These calculated values have been blurred a little, so none is exact.

Approximate r2SCAN puts the top of the highest hop in which the guest moves for N migration by the vacancy mechanism in WSe2 (P63/mmc, bulk 2H, on Se's site, paired with a vacancy of Se, charge -1) at 2.73 eV.
Evaluating the shift of the electron barrier for interstitial Al in the amorphous film of an a-Ti0.50(Si,Ge)0.50/Si0.5Ge0.5 contact (site 2, 4 Ge and 2 Si neighbors, sample 12) with approximate r²SCAN (VASP, relaxed) gives about 0.1 eV.
Checked the approximate HSE06+SOC electron barrier from the first layer into the second for an AlAs/In0.1875Al0.5625Ga0.25P heterostructure, (001) orientation, at the in-plane lattice constant of GaAs and got -0.01 eV.
For a system consisting of Fm-3m Ba2MgWO6(110) on Imma MgB7(010), the approximate r²SCAN+rVV10 with HSE06 band edges valence offset (film less substrate) is -3.72 eV.
Modelling a CdxMg1−xS (x = 0.9375)/ZnS1−xTex (x = 0.6875) heterostructure, (001) orientation, at the in-plane lattice constant of InP with approximate HSE06+SOC, one finds that the hole barrier from the first layer into the second is -1.2 eV.
In this work, the energy relative to the main interface site (in place of As, in the second atomic layer of GaAs) for Se replacing As at the interface between In0.25Ga0.75As and the GaAs(001) substrate (1.56×10¹⁴ per cm²) at the approximate r2SCAN level is 0.09 eV.
Q: What is the approximate HSE06+SOC electron barrier from the first layer into the second for an InAs/CdxMg1−xSe (x = 0.375) heterostructure, (110) orientation, at the in-plane lattice constant of GaAs0.1875Sb0.8125 (remark: this method failed a lab check: barrier for electrons)? A: about 0.90 eV.
With the approximate r²SCAN with HSE06 band edges functional, the hole barrier for PtSn2 on O-terminated diamond(111) (remark: this method failed its lab check) works out to about 0.7 eV.
Property: conduction offset (film less substrate); system: a PbBrF(001)/hexagonal Si3N4(10-10) junction; approximate r²SCAN+rVV10 with HSE06 band edges value: -4.02 eV.
